Within ML-r2SCAN, Cd2Ge3WC6N10 in R3m is found to have an ε(0) of 9.5. Cu3MgFe8O16 in P-4m2 was studied in ML-r2SCAN+U and HSE06, where its ε(0) equals 16.3. Within ML-r2SCAN+rVV10, amorphous Si67N33 oxynitride with 65% N (remark: a learned potential made the glass) is found to have a volumetric mass density of 3.35 g/cm³. Within ML-r2SCAN, K2Cr3As3 in Amm2 is found to have a B_0 of 32.0 GPa. A neutral Ti monovacancy in Ti2Si3 in P-62m (Ti-rich conditions) was studied in ML-PBEsol, where its formation energy equals 3.21 eV. La2F2Zn3 in C2/m was studied in ML-r2SCAN, where its plasma energy equals 3.18 eV. Within ML-HSE06, a (101) slab of FrPb2Cl5 in I4/mcm (from the bulk band edges) is found to have an ionization energy of 7.35 eV. the interface of GaSb with In0.125Ga0.875As0.625Sb0.375, strained to GaSb (001) was studied in ML-HSE06 + spin-orbit coupling (remark: this method failed a lab check), where its conduction band discontinuity ΔE_c (positive if higher in In0.125Ga0.875As0.625Sb0.375) equals -0.57 eV. Within an ML model of an optimally tuned hybrid with spin-orbit coupling, ordered AgScTe1.5S0.5 in P-1 is found to have an estimated bandgap energy of 1.08 eV. a-In38.8Y1.2O60 was studied in ML-r2SCAN+rVV10 (remark: a learned potential made the glass), where its volumetric mass density equals 6.85 g/cm³. Within ML-r2SCAN, Rh3AgO4 in C2/m is found to have a formation energy of -0.64 eV per atom. Within ML-r2SCAN+rVV10, Sr4ZrSe6 in R-3c (remark: without LO-TO splitting) is found to have a top zone-centre optical mode of 220 1/cm. Within ML-r2SCAN, the (401) surface of Zn7Al5 in C2/m is found to have an adsorption energy E_ads of C at the r2SCAN level of 3.16 eV. Within ML-r2SCAN+rVV10 with HSE06 band edges, monolayer MoSSe (Se side down) on VTe2 (remark: this method failed a lab check) is found to have an electron injection barrier of 1.19 eV. Sb2Te3 monolayer in contact with CoSi2(111) was studied in ML-r2SCAN+rVV10 with HSE06 band edges (remark: this method failed a lab check), where its electron injection barrier equals -0.03 eV. SrAgTeF in P4/nmm was studied in ML-HSE06 with spin-orbit coupling where it matters, averaged at 300 K, over all directions, where its avg. m_h* at the HSE06 level equals 0.60 m_e. double-layer CdBr2O6 was studied in ML-r2SCAN+rVV10 (remark: this method failed a lab check), where its separation energy per unit area equals 0.557 J m⁻². Within ML-r2SCAN, Ca5Ga2Al in I4/mcm is found to have a G of 19.1 GPa. Within ML-r2SCAN, the (111) surface of Mg4Ag11Si in I4/mmm is found to have a vacuum work function of 4.15 eV. Within ML-r2SCAN, a (221) slab of Dy2Y3AlCr3Au2 in P4/mbm is found to have a vacuum work function of 3.35 eV. A (101) slab of Cs4WS5 in P2_1/m was studied in ML-r2SCAN, where its ionization energy equals 3.64 eV. CsPtAtO6 in P312 was studied in ML-r2SCAN, where its ε(0) equals 9.3. RbAs6P2H5O21 in P-4n2 was studied in ML-r2SCAN, where its hole effective mass m_h* equals 15.0 m_e. a-La–Al–Si–O (15.7 at.% La, 14.2 at.% Al, 8.4 at.% Si and 61.7 at.% O) was studied in an ML model of a learned potential, where its volumetric mass density equals 4.39 g/cm³.